Estimated by a model fitted to DFT

compound & method & remark & work of separation per unit area [J/m2] \\
\hline
Ti₃AlN (110) (Pm3̄m)/HfSiS (001) (P4/nmm) stack & surrogate r2SCAN+rVV10 & - & 2.28 \\
MoP (101̄1) (P6̄m2)/HfB₂ (0001) (P6/mmm) stack & surrogate r2SCAN+rVV10 & - & 5.03 \\
Hf₂S (101̄2) (P6₃/mmc)/Na₂HgO₂ (001) (I4/mmm) stack & surrogate r2SCAN+rVV10 & this method failed a lab check: work of separation & 2.25 \\
I4/mcm CuAl2(110) on I-42d AgInS2(110) & surrogate r2SCAN+rVV10 & this method failed a lab check: work of separation & 1.29 \\
LuMg (100) (Pm3̄m)/Ni₃Sn₄ (100) (C2/m) stack & surrogate r2SCAN+rVV10 & - & 3.65 \\
KInTe₂ (211) (I4/mcm)/RbSmO₂ (0001) (R3̄m) stack & surrogate r2SCAN+rVV10 & - & 0.39 \\
Cu₂ZnSnS₄ (001) (I4̄)/BaO (100) (Fm3̄m) stack & surrogate r2SCAN+rVV10 & - & 1.19 \\
BaAg₂ (011) (Imma)/Cu₂GeTe₃ (121) (Imm2) stack & surrogate r2SCAN+rVV10 & - & 1.68 \\
HfSiO₄ (110) (I4₁/amd)/NiF₂ (100) (P4₂/mnm) stack & surrogate r2SCAN+rVV10 & - & 2.22 \\
LaCu₂ (0001) (P6/mmm)/TaO₂ (100) (P4₂/mnm) stack & surrogate r2SCAN+rVV10 & - & 1.47 \\
RuAl (110) (Pm3̄m)/TaN (112̄0) (P6̄2m) stack & surrogate r2SCAN+rVV10 & - & 3.29 \\
BaO₂H₂ (001) (P2₁/c)/YF₃ (101) (Pnma) stack & surrogate r2SCAN+rVV10 & - & 0.89 \\
Pm-3n Nb3Te(111) on P-3m1 Ti2O(0001) & surrogate r2SCAN+rVV10 & - & 4.07 \\
TiB₂ (101̄1) (P6/mmm)/TiN (100) (Fm3̄m) stack & surrogate r2SCAN+rVV10 & - & 2 \\
MoO₂ (001) (P4₂/mnm)/HoTe (100) (Fm3̄m) stack & surrogate r2SCAN+rVV10 & - & 1.73 \\
TaP (103) (I4₁md)/RbO (011) (Immm) stack & surrogate r2SCAN+rVV10 & this method failed a lab check: work of separation & 0.53 \\
V₂Se₉ (110) (C2/c)/InGaO₃ (112̄0) (P6₃/mmc) stack & surrogate r2SCAN+rVV10 & - & 0.42 \\
Cu (111) (Fm3̄m)/Mo₃Ge (111) (Pm3̄n) stack & surrogate r2SCAN+rVV10 & - & 3.36 \\
Mg₂Sn (111) (Fm3̄m)/CdTe (111)A (F4̄3m) stack & surrogate r2SCAN+rVV10 & - & 0.93 \\
ScPO₄ (110) (I4₁/amd)/BaSnO₃ (100) (Pm3̄m) stack & surrogate r2SCAN+rVV10 & - & 0.99 \\
AuSn₄ (010) (Ccce)/ScPtSb (110) (F4̄3m) stack & surrogate r2SCAN+rVV10 & this method failed a lab check: work of separation & 1.38 \\
R-3m RbErO2(10-14) on P-6m2 GaSe(0001) & surrogate r2SCAN+rVV10 & - & 0.39 \\
W₅Si₃ (101) (I4/mcm)/Mg (101̄0) (P6₃/mmc) stack & surrogate r2SCAN+rVV10 & - & 2.61 \\
Fd-3m MgRh2O4(100) on P-4m2 InGaAs2(001) [zincblende (100)] & surrogate r2SCAN+rVV10 & - & 3.09 \\
LaMg (100) (Pm3̄m)/AlGaAs₂ (001) (P4̄m2) [zincblende (100)] stack & surrogate r2SCAN+rVV10 & this method failed a lab check: work of separation & 2.46 \\
I4/mmm In(101) on P4/mmm TaRu(110) & surrogate r2SCAN+rVV10 & - & 2.94 \\
Cmcm BaPd(010) on Im-3m Fe(100) & surrogate r2SCAN+rVV10 & - & 1.35 \\
LaPt₂ (110) (Fd3̄m)/Ni (110) (Fm3̄m) stack & surrogate r2SCAN+rVV10 & - & 3.36 \\
Nb₂Se (100) (C2/m)/NdPdBi (110) (F4̄3m) stack & surrogate r2SCAN+rVV10 & this method failed a lab check: work of separation & 1.65 \\
Fm-3m Ag(100) on P6/mmm LaCu2(0001) & surrogate r2SCAN+rVV10 & - & 2.19 \\
GdVO₄ (110) (I4₁/amd)/RbAlF₄ (100) (P4/mbm) stack & surrogate r2SCAN+rVV10 & - & 0.98 \\
Ca (100) (Fm3̄m)/BaHCl (001) (P4/nmm) stack & surrogate r2SCAN+rVV10 & this method failed a lab check: work of separation & 0.27 \\